Estimated by a model fitted to DFT

formula & symmetry & case & functional & remark & result \\
\hline
wurtzite ZnO & P6$_3$mc, #186 & nearest-neighbor $\mathrm{V_{Zn}}$–$\mathrm{Co_{i}}$ pair & ML-hybrid DFT (HSE06) & shallow levels aren't counted & (+/0) charge transition level below the CBM 1.36 eV \\
wurtzite AlN & - & nearest-neighbor $\mathrm{V_{Al}}$–$\mathrm{Cl_{i}}$ pair & ML-predicted hybrid DFT (HSE06) & - & complex binding energy (positive = bound) for $\mathrm{V_{Al}}$[3−] + $\mathrm{Cl_{i}}$[−] -> ($\mathrm{V_{Al}}$–$\mathrm{Cl_{i}}$)[4−] 0.09 eV \\
beta-Si$_3$N$_4$ & - & nearest-neighbor $\mathrm{C_{i}}$–$\mathrm{H_{i}}$ pair & ML-estimated hybrid DFT (HSE06) & - & complex binding energy (positive = bound) for neutral pair from neutral constituents 3.2 eV \\
Co & P6$_3$/mmc, #194 & vacancy-assisted diffusion of substitutional Si on Co sites, hcp & surrogate DFT (r2SCAN) & - & migration barrier 0.77 eV \\
4H-SiC & P6$_3$mc, #186 & nearest-neighbor $\mathrm{Be_{C}}$–$\mathrm{N_{i}}$ pair & ML-predicted hybrid DFT (HSE06) & shallow levels aren't counted & (−/2−) charge transition level above the VBM 2.92 eV \\
ZrO$_2$ & P4$_2$/nmc, #137 & interstitial C ($\mathrm{C_{i}}$) diffusion, tetragonal, doubly negative & ML-hybrid DFT (HSE06) & - & migration barrier 1.83 eV \\
zinc-blende GaSb & - & nearest-neighbor $\mathrm{Sn_{Ga}}$–$\mathrm{Fe_{i}}$ pair & ML-estimated hybrid DFT (HSE06) & - & complex binding energy (positive = bound) for $\mathrm{Sn_{Ga}}$[+] + $\mathrm{Fe_{i}}$[0] -> ($\mathrm{Sn_{Ga}}$–$\mathrm{Fe_{i}}$)[+] 0.04 eV \\
SiO$_2$ & P3$_2$21, #154 & vacancy-assisted diffusion of substitutional N on O sites, α-quartz, triply positive & ML-estimated DFT (r2SCAN) & - & migration barrier 3.24 eV \\
2H-WS$_2$ & - & nearest-neighbor $\mathrm{Ga_{S}}$–$\mathrm{Re_{W}}$ pair & estimated hybrid DFT (HSE06) & shallow levels aren't counted & (+/0) charge transition level above the VBM 0.23 eV \\
ZnGaInO$_4$ & P2/m, #10 & nearest-neighbor $\mathrm{V_{O}}$–$\mathrm{Cr_{i}}$ pair, compositionally ordered alloy & surrogate hybrid DFT (HSE06) & shallow levels aren't counted & (5+/4+) charge transition level above the VBM 0.76 eV \\
monoclinic HfO$_2$ & - & nearest-neighbor $\mathrm{Sc_{Hf}}$–$\mathrm{Si_{Hf}}$ pair & estimated hybrid DFT (HSE06) & - & complex binding energy (positive = bound) for E$_F$ = E$_v$ + E$_g$/2 0.25 eV \\
hexagonal BN & - & nearest-neighbor $\mathrm{C_{B}}$–$\mathrm{Ca_{B}}$ pair & estimated hybrid DFT (HSE06) & - & complex binding energy (positive = bound) for neutral pair from neutral constituents 3.66 eV \\
cubic Y$_2$O$_3$ & - & nearest-neighbor $\mathrm{Sn_{Y}}$–$\mathrm{O_{i}}$ pair & estimated hybrid DFT (HSE06) & shallow levels aren't counted & (+/−) charge transition level below the CBM 3.81 eV \\
zinc-blende SiGe & F$\bar{4}$3m, #216 & substitutional Sb on the Si site next to substitutional vanadium on the Si site, compositionally ordered alloy & surrogate hybrid DFT (HSE06) & - & complex binding energy (positive = bound) for p-type limit, E$_F$ = E$_v$ -0.1 eV \\
Si & Fd-3m & Ni migration by the interstitial mechanism, diamond-cubic, charge +2 & surrogate DFT (r2SCAN) & - & migration barrier 0.59 eV \\
GaP & F$\bar{4}$3m, #216 & interstitial Sb ($\mathrm{Sb_{i}}$) diffusion, zinc-blende, doubly positive & surrogate DFT (r2SCAN) & - & migration barrier 1.32 eV \\